| formula | space group | method | negative ratio of transverse to axial strain |
|---|---|---|---|
| Al3 C3 Zr1 | P6₃/mmc, hexagonal | ML-r²SCAN | 0.183 |
| Ca2Pd6Te | I4/mmm | ML-r²SCAN | 0.392 |